| Crystal | Symmetry | System | Method | Remark | Ionization energy [eV] |
|---|---|---|---|---|---|
| tetragonal Cs₂SnTe (110) | I4̄2d, tetragonal | from the bulk band edges | ML-HSE06 | - | 2.87 |
| monoclinic Ba₂FeTeO₆ (001) | P2₁, monoclinic | from the bulk band edges | ML-HSE06 | - | 3.38 |
| Li3MgF6 | P21/c | (001) surface, from the bulk band edges | ML-r²SCAN | - | 8.68 |
| monoclinic Cd₃Nb₂O₈ (110) | C2/m, monoclinic | from the bulk band edges | ML-r²SCAN | - | 6.71 |
| monoclinic SrBeCl₄ (001) | P2₁/c, monoclinic | from the bulk band edges | ML-r²SCAN | - | 8.13 |
| RbCdF3 | Pm-3m | (221) surface, from the bulk band edges | ML-r²SCAN+U | - | 6.99 |
| rhombohedral Ag₃AuS₂ (202̄5) | R3̄m, rhombohedral | from the bulk band edges | ML-r²SCAN | - | 5.94 |
| Ag3SbO4 | C2 | (001) surface, from the bulk band edges | ML-r²SCAN | - | 5.61 |
| Lu2Sn2O7 | P41212 | (101) surface, from the bulk band edges | ML-r²SCAN | - | 7.07 |
| monoclinic LaTiSi₂O₇ (201̄) | C2, monoclinic | from the bulk band edges | ML-r²SCAN+U | - | 5.06 |
| MnSi2O4 | I41/a | (114) surface, from the bulk band edges | ML-HSE06 | - | 6.43 |
| GaScP2 | P-4m2 | (100) surface, from the bulk band edges | ML-r²SCAN | - | 5.18 |
| CsAu2Br3 | Cmcm | (001) surface, from the bulk band edges | ML-HSE06 | - | 6.24 |
| trigonal Cs₂CeGdS₄ (0001) | P3̄m1, trigonal | from the bulk band edges | ML-r²SCAN+rVV10 | - | 1.72 |
| Li3TaO4 | C2/c | (310) surface, from the bulk band edges | ML-HSE06 | - | 7.84 |
| orthorhombic silver chromate (Ag₂CrO₄) | Fddd, orthorhombic | (012) surface, from the bulk band edges | ML-HSE06 | - | 7.02 |
| monoclinic Lu₂ScCrS₆ (111) | P2₁/c, monoclinic | from the bulk band edges | ML-r²SCAN | - | 6.27 |
| triclinic Fe₂Co₂Cu₂Si₄Te₇O₇ (100) | P1, triclinic | from the bulk band edges | ML-r²SCAN+U | - | 5.14 |
| monoclinic PbMg₂F₈ (001) | C2, monoclinic | from the bulk band edges | ML-r²SCAN | - | 10.76 |
| orthorhombic Ba₃(LaO₃)₂ (011) | Pnnm, orthorhombic | from the bulk band edges | ML-r²SCAN+U | - | 3.43 |
| orthorhombic calcium metavanadate (CaV₂O₆) | Pbcn, orthorhombic | (010) surface, from the bulk band edges | ML-HSE06 | - | 8.97 |
| monoclinic AgNiAl₂O₄ (010) | P2₁, monoclinic | from the bulk band edges | ML-HSE06 | - | 5.77 |
| monoclinic dysprosium tantalate (DyTaO₄) | P2₁/c, monoclinic | (101) surface, from the bulk band edges | ML-r²SCAN | 4f levels left out | 7.46 |
| rhombohedral Li₃LaSe₃ (011̄2) | R3̄, rhombohedral | from the bulk band edges | ML-r²SCAN | - | 5.25 |